Surrogate-model predictions

* wurtzite GaN, Sn_Ga substitutional defect immediately neighbouring interstitial Mn: ML-predicted HSE06 binding energy (positive if they attract) (Sn_Ga(+1) + Mn_i(0) → Sn_Ga–Mn_i(+1)) 0 eV
* bulk 2H-WS2, Se occupying one S site as a nearest neighbour of the Sn_W substitutional defect: surrogate HSE06 pair binding energy for a Fermi level at the valence band's top -0.13 eV
* A-La2O3, La vacancy defect complexed with interstitial vanadium: ML-predicted HSE pair binding energy (v_La′ + vanadium_i^••• → (v_La–vanadium_i)^••, energy released on pairing) 3.37 eV
* monoclinic ZrO2, Mn on the Zr site paired with Ta substituting for Zr: ML-predicted HSE06 binding energy (positive if they attract) (Fermi level at the host's own trapped hole's level) -0.23 eV
* HfZrO4 (Pc), La on Zr's site next to interstitial Zr, an ordered alloy: estimated HSE06 binding energy (positive if they attract) (La_Zr(-1) + Zr_i(-2) → La_Zr–Zr_i(-3)) 0.26 eV
* zinc-blende GaAs, S on the As site paired with Ta on the Ga site: ML-HSE06 binding energy of the neutral pair 0.38 eV
* B4 ZnO, Cu replacing a Zn atom next to a Cu_i interstitial: ML-HSE06 association energy for Cu_Zn(0) + Cu_i(+1) + e⁻ → Cu_Zn–Cu_i(0) 1.12 eV
* diamond (C), N occupying one C site and the Bi-on-C substitution side by side: surrogate HSE06 binding energy for Bi_C(+1) + N_C(+1) → Bi_C–N_C(+2) 0.15 eV
* rhombohedral LaAlO3, nearest-neighbor pair of Re in place of one La atom and As substituting for La: estimated HSE06 energy lowering upon pairing, As_La(-2) + Re_La(-1) → As_La–Re_La(-3) 0.8 eV
* cubic AlAs, Si on the As sublattice in the first coordination shell of a single Cl atom replacing As: estimated HSE06 neutral-state association energy 1.89 eV
* HfO2 (Pca21), Ta at a site normally held by Hf with the Ni_i defect as its nearest neighbour: surrogate HSE06 binding energy with the Fermi level at mid-gap 0.14 eV
* silicon, Ge on Si's site next to interstitial Mn: estimated HSE06 binding energy, neutral complex from neutral partners 0.02 eV
* 3C-SiC, Cr interstitial and the H interstitial side by side: ML-predicted HSE06 binding energy associated with Cr_i(+1) + H_i(-1) → Cr_i–H_i(0) 1.52 eV
* bixbyite In2O3 (Ia-3), Al_In substitutional defect next to interstitial Cu: ML-estimated HSE06 reaction energy gain for Al_In(0) + Cu_i(+1) → Al_In–Cu_i(+1) 0.42 eV
* zinc-blende GaSb, Te on the Sb site paired with a F interstitial: ML-predicted HSE06 pair binding energy at total charge 0 0.41 eV
* zinc-blende InP, O on P's site next to a vacancy of In: surrogate HSE06 equilibrium binding energy at the valence band's top 0.92 eV
* zinc-blende ZnS, arsenic replacing a sulfur atom paired with a zinc vacancy: ML-HSE06 complex binding energy, As_S(-1) + v_Zn(0) → As_S–v_Zn(-1) 1.43 eV
* germanium, nearest-neighbor pair of a F interstitial and Te replacing a Ge atom: ML-HSE06 neutral complex dissociation energy 1.54 eV
* α-quartz SiO2 (P3221), nearest-neighbour pair of Re on the Si sublattice and a single Cr interstitial: estimated HSE06 binding energy (positive if they attract) (between neutral defects) 1.53 eV
* β-Ga2O3, first-neighbour pair formed by Nb occupying one Ga site and the H_i defect: ML-HSE06 binding energy of the +3 complex -0.64 eV
* α-Al2O3, Sn at a site normally held by Al and an extra F atom between lattice sites on neighbouring sites: estimated HSE06 neutral binding energy 4.87 eV
* hafnon, HfSiO4, Re at a site normally held by Si directly beside Zn on the Si sublattice: ML-estimated HSE06 binding energy associated with Re_Si(+3) + Zn_Si(-1) → Re_Si–Zn_Si(+2) 1.13 eV
* zinc-blende GaP, Br on the P sublattice immediately neighbouring interstitial Co: ML-predicted HSE06 binding energy (positive if they attract) (Br_P(0) + Co_i(-1) → Br_P–Co_i(-1)) 0.44 eV
* rock-salt MgO, C on O's site next to N on O's site: ML-HSE06 binding energy evaluated at the valence band's top 0.28 eV